These calculated values have been blurred a little, so none is exact

Formula  Space group  Case  Theory  Remark  Result
SnO  -  Br_int(-1), tetragonal  approximate r2SCAN  The lowest form's or the saddle's largest moves, in the smaller cell and then in HSE06, add up to over 0.8 Å, so HSE06's value is less sure  migration barrier (within the (0 0 1) plane) 0.25 eV
CdTe  -  Ti_Cd with a neighbouring V_Cd carrying total charge 0, zinc-blende  approximate r2SCAN  -  migration barrier (in all three dimensions) 1.18 eV
ZnSe  F-43m  Cl migration by the vacancy mechanism, zinc-blende, on Se's site, paired with a vacancy of Se, charge +1  approximate r2SCAN  -  migration barrier (in all three dimensions) 2.42 eV
germanium  -  interstitial Au atom in charge state +1  approximate r2SCAN  -  migration barrier (in all three dimensions) 0.52 eV
HfSiO4  I41/amd  Ga migration by the interstitial mechanism, zircon-type, charge +3  approximate HSE06  -  energy barrier for diffusion (excluding formation) (along [0 0 1]) 0.82 eV
rutile TiO2  -  Ga_int^+3  approximate r2SCAN  -  migration enthalpy (along [0 0 1]) 0.28 eV
Ag  Fm-3m  vacancy-mediated Ta_Ag (V_Ag partner), fcc  approximate r2SCAN  The lowest form has the vacancy as far from the guest as the definition allows, so they may repel, and be kept together only by the definition  long-range migration barrier (in all three dimensions) 1.37 eV
GeO2  P3121  interstitial Be atom in charge state +2, α-quartz  approximate HSE06  -  energy barrier for diffusion (excluding formation) (along [0 0 1]) 0.81 eV
SiC  P63mc  interstitial germanium diffusion, 4H, charge +2  approximate r2SCAN  -  migration barrier (within the (0 0 1) plane) 2.35 eV
YOF  R-3m  Hf hopping via vacancies, rhombohedral, on Y's site, paired with a vacancy of Y, charge -2  approximate HSE06  -  diffusion barrier (within the (0 0 1) plane) 3.34 eV
HfZrO4  Pc  interstitial Na atoms [+1], ordered ferroelectric  approximate HSE06  -  rate-limiting migration barrier (along [1 0 0]) 1.93 eV
Si2N2O  -  Sb_int [+1], orthorhombic  approximate r2SCAN  -  migration barrier (along [0 0 1]) 0.99 eV
C  Fd-3m  vanadium migration by the interstitial mechanism, diamond-cubic, charge 0, unpaired electrons: 1  approximate HSE06 hybrid DFT  -  migration barrier for 3D diffusion 2.06 eV
polar orthorhombic HfO2  -  interstitial Be in the +2 charge state  approximate r2SCAN  -  migration barrier (along [0 0 1]) 0.85 eV
Au  -  Al_Au–V_Au pair, fcc  approximate r2SCAN  -  migration barrier (in all three dimensions) 0.27 eV